## BaGeBS8 (I212121, No. 24)
ML-r2SCAN+rVV10 results
average lattice thermal conductivity κ_L at 300 K without isotope scattering (Boltzmann transport equation, r2SCAN): 0.91 W m⁻¹ K⁻¹

## TlAgScCl6 (C2, No. 5), at 300 K
ML-r2SCAN+rVV10 results
lattice contribution to thermal conductivity in the isotopically pure limit: 0.54 W m⁻¹ K⁻¹

## AgZn2BSe4 (I-42m, No. 121), at 300 K
ML-r2SCAN+rVV10 results
lattice contribution to thermal conductivity in the isotopically pure limit: 2.95 W m⁻¹ K⁻¹

## KAsSnS4 (Pm, No. 6), at 300 K
ML-r2SCAN results
lattice contribution to thermal conductivity in the isotopically pure limit: 0.75 W m⁻¹ K⁻¹

## CoP2 (P21/c), at 300 K
ML-r2SCAN results
lattice contribution to thermal conductivity in the isotopically pure limit: 55 W m⁻¹ K⁻¹

## CuZn2O3 (Imm2, No. 44), temperature: 300
ML-r2SCAN results
average lattice thermal conductivity κ_L at 300 K without isotope scattering (Boltzmann transport equation, r2SCAN): 21.3 W m⁻¹ K⁻¹

## Mg3Ta2O8 (C2/m, No. 12), at 300 K
ML-r2SCAN results
lattice contribution to thermal conductivity in the isotopically pure limit: 10.5 W m⁻¹ K⁻¹

## CdGaSbSe (R3m)
ML-r2SCAN results
average lattice thermal conductivity κ_L at 300 K without isotope scattering (Boltzmann transport equation, r2SCAN): 9.5 W m⁻¹ K⁻¹

## Fr3Eu6ScBi2Te12 (C2/m)
ML-r2SCAN+rVV10 results
average lattice thermal conductivity κ_L at 300 K without isotope scattering (Boltzmann transport equation, r2SCAN): 0.88 W m⁻¹ K⁻¹

## V2O5 (Pmmn, No. 59)
ML-r2SCAN results
average lattice thermal conductivity κ_L at 300 K without isotope scattering (Boltzmann transport equation, r2SCAN): 6.4 W m⁻¹ K⁻¹

## Li3In4CoBi4Te8S6 (P-1, No. 2), at 300 K
ML-r2SCAN+rVV10 results
lattice contribution to thermal conductivity in the isotopically pure limit: 0.90 W m⁻¹ K⁻¹

## RaSm2PtO5 (P4/mbm, No. 127), at 300 K
ML-r2SCAN results
lattice contribution to thermal conductivity in the isotopically pure limit: 3.3 W m⁻¹ K⁻¹